Estimates for ideal, clean interfaces

## P6/mmm LaZn5(0001) on P6/mmm YGa2(0001)
surrogate r2SCAN+rVV10 results
work of separation: 2.57 J/m²

## R3̄m Bi₂GeTe₄(0001) with a Pm3̄m YbIn(110) overlayer
surrogate r2SCAN+rVV10 results
remark: this method failed a lab check: work of separation
work of separation: 1.04 J/m²

## I4/mmm KAgO(101) with a Pnnm Pd₂B(110) overlayer
surrogate r2SCAN+rVV10 results
remark: this method failed a lab check: work of separation
work of separation: 1.36 J/m²

## R-3m NaLuS2(10-14) on Pnma CaSnO3(100)
surrogate r2SCAN+rVV10 results
work of separation: 1.07 J/m²

## Fd-3m LuRh2(110) on Pnnm Zr2Se(100)
surrogate r2SCAN+rVV10 results
work of separation: 2.89 J/m²

## R3̄m MgB₉N(011̄5) with a P6/mmm TiB₂(0001) overlayer
surrogate r2SCAN+rVV10 results
remark: this method failed a lab check: work of separation
work of separation: 5.2 J/m²

## AgMg(110)–LiYF₄(101) interface
surrogate r2SCAN+rVV10 results
remark: this method failed a lab check: a work of adhesion's change between two substrates
work of separation: 0.54 J/m²

## Ca(111)–baddeleyite-type HfO₂(1̄11) interface
surrogate r2SCAN+rVV10 results
remark: this method failed a lab check: a work of adhesion's change between two substrates
work of separation: 1.31 J/m²

## P3₁21 BeF₂(101̄1) with a P4₂/mnm RuO₂(110) overlayer
surrogate r2SCAN+rVV10 results
remark: this method failed a lab check: work of separation
work of separation: 0.8 J/m²

## Pnma Sb2Se3(100) on Cmcm BaZnOS(010)
surrogate r2SCAN+rVV10 results
work of separation: 0.35 J/m²

## I4̄2d CuGaSe₂(110) with a Pnma YF₃(010) overlayer
surrogate r2SCAN+rVV10 results
work of separation: 0.34 J/m²

## Fd-3m ZrW2(111) on F-43m CdTe(111)B
surrogate r2SCAN+rVV10 results
remark: this method failed a lab check: work of separation
work of separation: 2.55 J/m²

## Hf(0001)–N-terminated Ti₃AlN(001) interface
surrogate r2SCAN+rVV10 results
remark: this method has passed no lab check, and failed one on pairs that react
work of separation: 3.71 J/m²

## Re(0001)–layered boron nitride-type BN(0001) interface
surrogate r2SCAN+rVV10 results
remark: this method failed its lab check
work of separation: 0.57 J/m²

## Fd3̄m PrPt₂(100) with a Fm3̄m Au(100) overlayer
surrogate r2SCAN+rVV10 results
work of separation: 2.92 J/m²

## Pd(001)–LaInO₃(010) interface
surrogate r2SCAN+rVV10 results
remark: this method failed a lab check: a work of adhesion's change between two substrates
work of separation: 2.06 J/m²

## F4̄3m InAs(110) with a P6₃/mmc V₂AlC(0001) overlayer
surrogate r2SCAN+rVV10 results
remark: this method failed a lab check: work of separation
work of separation: 2.79 J/m²

## Pm3̄m ErMg(100) with a Pm3̄m AuZn(111) overlayer
surrogate r2SCAN+rVV10 results
work of separation: 3.27 J/m²

## Im-3m Fe(100) on P4/mmm SrNb4O6(001)
surrogate r2SCAN+rVV10 results
work of separation: 2.82 J/m²

## Pm3̄m MgPd(110) with a Pmmn TaNi₃(010) overlayer
surrogate r2SCAN+rVV10 results
work of separation: 3.46 J/m²

## Cmcm NiB(111) on I41/amd Mo2N(001)
surrogate r2SCAN+rVV10 results
work of separation: 3.36 J/m²

## P6₃/mmc Ru(101̄0) with a Cmcm BaPd(010) overlayer
surrogate r2SCAN+rVV10 results
work of separation: 2.36 J/m²

## R-3m RbNdS2(10-14) on I-42d CuInTe2(110)
surrogate r2SCAN+rVV10 results
work of separation: 0.44 J/m²

## Pm3̄m HoTl(111) with a Pm3̄n V₃Ge(110) overlayer
surrogate r2SCAN+rVV10 results
work of separation: 3.24 J/m²

## P4/nmm AgLaOS(001) with a F4̄3m InP(100) overlayer
surrogate r2SCAN+rVV10 results
work of separation: 1.87 J/m²

## R-3 Mo3Te4(01-12) on P4/mbm YB4(100)
surrogate r2SCAN+rVV10 results
work of separation: 1.03 J/m²

## Pca2₁ HfO₂(100) with a P6₃/mmc Sr(101̄0) overlayer
surrogate r2SCAN+rVV10 results
remark: this method failed a lab check: work of separation
work of separation: 1.21 J/m²

## Fm3̄m ThGe(100) with a R32 Ni₃Se₂(112̄0) overlayer
surrogate r2SCAN+rVV10 results
work of separation: 2.94 J/m²

## P63/mcm Ti5Si3(0001) on P21/c Ag2SiS3(10-1)
surrogate r2SCAN+rVV10 results
remark: this method failed a lab check: work of separation
work of separation: 1.7 J/m²

## P6/mmm YSi2(10-10) on P4/mmm PdHg(110)
surrogate r2SCAN+rVV10 results
work of separation: 1.91 J/m²

## I4₁/amd YVO₄(100) with a C2/m HgCdO₂(100) overlayer
surrogate r2SCAN+rVV10 results
work of separation: 1.11 J/m²

## Rh(001)–SnO₂(101) interface
surrogate r2SCAN+rVV10 results
remark: this method failed a lab check: a work of adhesion's change between two substrates
work of separation: 2.36 J/m²